a hexagonal GaS(0001)/orthorhombic BaTiO3(100) stack was studied in ML-r2SCAN+rVV10 with HSE06 band edges, where its valence offset (film less substrate) equals 1.1 eV. Within ML-r2SCAN+rVV10 with HSE06 band edges, a cubic PtAs2(100)/trigonal MgAl2C2(0001) stack is found to have a valence offset (film less substrate) of 0.2 eV. a tetragonal InGaP2(100) [zincblende (110)]/orthorhombic BaZnF4(010) stack was studied in ML-r2SCAN+rVV10 with HSE06 band edges, where its valence offset (film less substrate) equals 5.0 eV. a trigonal La2O2Se(01-11)/cubic CaS(100) stack was studied in ML-r2SCAN+rVV10 with HSE06 band edges, where its valence offset (film less substrate) equals 0.2 eV. a tetragonal BaTiO3(110)/cubic AlAs(110) stack was studied in ML-r2SCAN+rVV10 with HSE06 band edges, where its valence offset (film less substrate) equals -3.2 eV. a cubic GaP(110)/cubic HfO2(110) stack was studied in ML-r2SCAN+rVV10 with HSE06 band edges, where its valence offset (film less substrate) equals 2.9 eV. a SiO2(101) (I-42d)/rhombohedral NdAlO3(10-14) stack was studied in ML-r2SCAN+rVV10 with HSE06 band edges (remark: 4f levels left out), where its valence offset (film less substrate) equals -1.5 eV. Within ML-r2SCAN+rVV10 with HSE06 band edges, a rhombohedral B6As(0001)/tetragonal InGaSb2(100) [zincblende (110)] stack, lattice match 2 is found to have a valence offset (film less substrate) of -1.7 eV. a monoclinic Lu2SiO5(10-1)/rhombohedral InSe(0001) stack was studied in ML-r2SCAN+rVV10 with HSE06 band edges, where its valence offset (film less substrate) equals -2.3 eV. a hexagonal BeO(10-10)/orthorhombic GeSe(001) stack was studied in ML-r2SCAN+rVV10 with HSE06 band edges, where its valence offset (film less substrate) equals -3.5 eV. P-4m2 AlInAs2(001) [zincblende (100)] on I23 Bi12SiO20(100), fit 2 was studied in ML-r2SCAN+rVV10 with HSE06 band edges, where its valence offset (film less substrate) equals 2.1 eV. Within ML-r2SCAN+rVV10 with HSE06 band edges, Fddd RuGa2(001) on R-3m NaYS2(0001) is found to have a valence offset (film less substrate) of 1.6 eV. Within ML-r2SCAN+rVV10 with HSE06 band edges, an orthorhombic PtF4(100)/cubic InP(110) stack, lattice match 3 is found to have a valence offset (film less substrate) of -1.4 eV. an orthorhombic BaSiO3(001)/cubic BaS(100) stack, lattice match 2 was studied in ML-r2SCAN+rVV10 with HSE06 band edges, where its valence offset (film less substrate) equals -2.0 eV. Pm-3m SrTiO3(110) on P63mc ZnO(10-10) was studied in ML-r2SCAN+rVV10 with HSE06 band edges, where its valence offset (film less substrate) equals -0.4 eV. Within ML-r2SCAN+rVV10 with HSE06 band edges, a tetragonal WO3(001)/cubic FeS2(100) stack is found to have a valence offset (film less substrate) of -1.2 eV.